# Predictions of a model fitted to DFT for real and hypothetical materials

ML-HSE06 gives Mn2Ra2As2O (Pnna, no. 52) an estimated E_gap of 1.59 eV.